1. KTaO3/NaTa0.5Sb0.5O3 on LSAT(001): an ML model of a dielectric-dependent hybrid+SOC (remark: this method failed a lab check) electron barrier from the first layer into the second layer 1.2 eV
2. interface of SrHfO3 with KTa0.5Nb0.5O3, pseudomorphic on Sr0.5Pb0.5Hf0.75Sn0.25O3(001): an ML model of a dielectric-dependent hybrid+SOC (remark: this method failed a lab check) electron barrier from the first layer into the second layer -2.7 eV
3. SrHfO3/PbZr0.25Sn0.75O3 on PbSnO3(001): an ML model of a dielectric-dependent hybrid+SOC (remark: this method failed a lab check) electron barrier from the first layer into the second layer -1.8 eV
4. interface of β-(Al0.375Ga0.625)2O3 with β-Al0.25In0.25Ga1.5O3, pseudomorphic on β-Al0.75In0.25GaO3(001): an ML model of a dielectric-dependent hybrid+SOC (remark: this method failed a lab check) electron barrier from the first layer into the second layer -0.6 eV
5. BaHf0.5Ti0.5O3/KTaO3 on BaHf0.5Ti0.5O3(001): an ML model of a dielectric-dependent hybrid+SOC (remark: this method failed a lab check) electron barrier from the first layer into the second layer -0.5 eV
6. interface of Ba0.5Sr0.5ZrO3 with NaSbO3, pseudomorphic on PrScO3(001): an ML model of a dielectric-dependent hybrid+SOC (remark: this method failed a lab check) electron barrier from the first layer into the second layer -2.9 eV
7. interface of SrHfO3 with BiIn0.5Y0.5O3, pseudomorphic on PbSnO3(001): an ML model of a dielectric-dependent hybrid+SOC (remark: this method failed a lab check) electron barrier from the first layer into the second layer -1.4 eV
8. interface of PbSnO3 with SrZr0.25Ti0.75O3, pseudomorphic on Ba0.5Pb0.5TiO3(001): an ML model of a dielectric-dependent hybrid+SOC (remark: this method failed a lab check) electron barrier from the first layer into the second layer 0.0 eV
9. interface of KNbO3 with LaGa0.5Sc0.5O3, pseudomorphic on LaScO3(001): an ML model of a dielectric-dependent hybrid+SOC (remark: this method failed a lab check) electron barrier from the first layer into the second layer 3.4 eV
10. interface of BiScO3 with LaSc0.5In0.5O3, pseudomorphic on BaZr0.25Ti0.75O3(001): an ML model of a dielectric-dependent hybrid+SOC (remark: this method failed a lab check) electron barrier from the first layer into the second layer 2.2 eV
11. interface of KTaO3 with BiAl0.5Y0.5O3, pseudomorphic on LaScO3(001): an ML model of a dielectric-dependent hybrid+SOC (remark: this method failed a lab check) electron barrier from the first layer into the second layer 0.3 eV
12. interface of β-Al0.75In0.5Ga0.75O3 with β-(Al0.625Ga0.375)2O3, pseudomorphic on β-Al0.75Ga1.25O3(001): an ML model of a dielectric-dependent hybrid+SOC (remark: this method failed a lab check) electron barrier from the first layer into the second layer 1.2 eV
13. interface of β-Al0.75In0.25GaO3 with β-(Al0.75In0.25)2O3, pseudomorphic on β-Al1.25In0.25Ga0.5O3(−201): an ML model of a dielectric-dependent hybrid+SOC (remark: this method failed a lab check) electron barrier from the first layer into the second layer 0.5 eV
14. interface of CaSnO3 with PbZrO3, pseudomorphic on K0.5Ag0.5Nb0.75Sb0.25O3(001): an ML model of a dielectric-dependent hybrid+SOC (remark: this method failed a lab check) electron barrier from the first layer into the second layer 0.0 eV
15. K0.5Na0.5TaO3/Sr0.5Pb0.5Zr0.25Sn0.75O3 on Ba0.5Ca0.5HfO3(001): an ML model of a dielectric-dependent hybrid+SOC (remark: this method failed a lab check) electron barrier from the first layer into the second layer 1.1 eV
16. interface of KNbO3 with SrZr0.25Hf0.75O3, pseudomorphic on KTa0.25Nb0.75O3(001): an ML model of a dielectric-dependent hybrid+SOC (remark: this method failed a lab check) electron barrier from the first layer into the second layer 2.9 eV
17. interface of β-(Al0.75In0.25)2O3 with β-Al0.75In0.25GaO3, pseudomorphic on β-Al0.5In0.25Ga1.25O3(001): an ML model of a dielectric-dependent hybrid+SOC (remark: this method failed a lab check) electron barrier from the first layer into the second layer -0.4 eV
18. interface of β-(Al0.375Ga0.625)2O3 with β-Al0.5In0.25Ga1.25O3, pseudomorphic on β-Al0.5Ga1.5O3(−201): an ML model of a dielectric-dependent hybrid+SOC (remark: this method failed a lab check) electron barrier from the first layer into the second layer -0.4 eV
19. interface of Ca0.5Pb0.5Zr0.25Hf0.75O3 with La0.5Bi0.5Sc0.5Lu0.5O3, pseudomorphic on BaSn0.5Ti0.5O3(001): an ML model of a dielectric-dependent hybrid+SOC (remark: this method failed a lab check) electron barrier from the first layer into the second layer -0.7 eV
20. La0.5Bi0.5Al0.25Sc0.75O3/Ca0.5Pb0.5Sn0.5Ti0.5O3 on AgTaO3(001): an ML model of a dielectric-dependent hybrid+SOC (remark: this method failed a lab check) electron barrier from the first layer into the second layer -0.1 eV
21. interface of β-Al0.25In0.25Ga1.5O3 with β-(Al0.75Ga0.25)2O3, pseudomorphic on β-Al0.75Ga1.25O3(001): an ML model of a dielectric-dependent hybrid+SOC (remark: this method failed a lab check) electron barrier from the first layer into the second layer 1.4 eV
22. interface of Ba0.5Sr0.5TiO3 with LaGa0.5In0.5O3, pseudomorphic on KNbO3(001): an ML model of a dielectric-dependent hybrid+SOC (remark: this method failed a lab check) electron barrier from the first layer into the second layer 1.8 eV
23. interface of β-(Al0.625Ga0.375)2O3 with β-Al1.25In0.25Ga0.5O3, pseudomorphic on β-Ga2O3(−201): an ML model of a dielectric-dependent hybrid+SOC (remark: this method failed a lab check) electron barrier from the first layer into the second layer -0.2 eV
24. SrZr0.5Hf0.5O3/CaSnO3 on PbSnO3(001): an ML model of a dielectric-dependent hybrid+SOC (remark: this method failed a lab check) electron barrier from the first layer into the second layer -1.8 eV
25. interface of PbZr0.25Ti0.75O3 with Sr0.5Pb0.5SnO3, pseudomorphic on PbZr0.25Ti0.75O3(001): an ML model of a dielectric-dependent hybrid+SOC (remark: this method failed a lab check) electron barrier from the first layer into the second layer 0.5 eV
26. interface of BiInO3 with PbHfO3, pseudomorphic on PbZr0.75Sn0.25O3(001): an ML model of a dielectric-dependent hybrid+SOC (remark: this method failed a lab check) electron barrier from the first layer into the second layer 0.2 eV
27. interface of β-Ga2O3 with β-Al1.25In0.5Ga0.25O3, pseudomorphic on β-Al0.25Ga1.75O3(010): an ML model of a dielectric-dependent hybrid+SOC (remark: this method failed a lab check) electron barrier from the first layer into the second layer 0.4 eV
28. β-Al1.25In0.25Ga0.5O3/β-Al0.25In0.5Ga1.25O3 on β-Al0.5Ga1.5O3(−201): an ML model of a dielectric-dependent hybrid+SOC (remark: this method failed a lab check) electron barrier from the first layer into the second layer -0.8 eV
29. interface of β-Al1.5In0.25Ga0.25O3 with β-AlIn0.5Ga0.5O3, pseudomorphic on β-Al0.75In0.5Ga0.75O3(010): an ML model of a dielectric-dependent hybrid+SOC (remark: this method failed a lab check) electron barrier from the first layer into the second layer -0.8 eV
30. interface of β-(Al0.75Ga0.25)2O3 with β-(Al0.75In0.25)2O3, pseudomorphic on β-Al0.5Ga1.5O3(−201): an ML model of a dielectric-dependent hybrid+SOC (remark: this method failed a lab check) electron barrier from the first layer into the second layer -0.3 eV
31. interface of AgNbO3 with LaAl0.5Lu0.5O3, pseudomorphic on SrSnO3(001): an ML model of a dielectric-dependent hybrid+SOC (remark: this method failed a lab check) electron barrier from the first layer into the second layer 3.6 eV
32. interface of BiGaO3 with LaGaO3, pseudomorphic on LaGaO3(001): an ML model of a dielectric-dependent hybrid+SOC (remark: this method failed a lab check) electron barrier from the first layer into the second layer 1.5 eV